Estimated by a model fitted to DFT

{"compound": "hexagonal WN(0001) on monoclinic CuAl(10-1)", "method": "estimated r²SCAN+rVV10", "ideal work of separation [J/m^2]": 4.7}
{"compound": "C15 YNi2(100) on α2-Ti3Al(0001)", "method": "estimated r²SCAN+rVV10", "ideal work of separation [J/m^2]": 3.78}
{"compound": "orthorhombic Pd3S(110) on tetragonal Ti5Te4(100)", "method": "estimated r²SCAN+rVV10", "ideal work of separation [J/m^2]": 1.85}
{"compound": "hexagonal Ho(10-11) on tetragonal CoPt(001)", "method": "estimated r²SCAN+rVV10", "ideal work of separation [J/m^2]": 4.4}
{"compound": "fluorite-type PtIn2(110) on hexagonal Cd(10-11)", "method": "estimated r²SCAN+rVV10", "ideal work of separation [J/m^2]": 1.62}
{"compound": "cubic ScPt3(100) on cubic CdS(110)", "method": "estimated r²SCAN+rVV10", "remark": "this method failed a lab check: work of separation", "ideal work of separation [J/m^2]": 1.79}
{"compound": "hexagonal MnBi(10-10) on orthorhombic Ru2Si(010)", "method": "estimated r²SCAN+rVV10", "ideal work of separation [J/m^2]": 2.28}
{"compound": "cubic V3Si(110) on trigonal HfS2(0001)", "method": "estimated r²SCAN+rVV10", "remark": "this method failed a lab check: work of separation", "ideal work of separation [J/m^2]": 2.5}
{"compound": "ilmenite-type CaSnO3(10-14) on perovskite GdScO3(001)", "method": "estimated r²SCAN+rVV10", "ideal work of separation [J/m^2]": 2.43}
{"compound": "cubic ZnAl2O4(111) on hexagonal MoS2(0001)", "method": "estimated r²SCAN+rVV10", "ideal work of separation [J/m^2]": 1}
{"compound": "TiSi2(010) [Fddd] on hexagonal LaSeF(10-10)", "method": "estimated r²SCAN+rVV10", "remark": "this method failed a lab check: work of separation", "ideal work of separation [J/m^2]": 0.89}
{"compound": "cubic Cu3Au(110) on rhombohedral NdAlO3(10-14)", "method": "estimated r²SCAN+rVV10", "remark": "this method failed a lab check: work of separation", "ideal work of separation [J/m^2]": 1.35}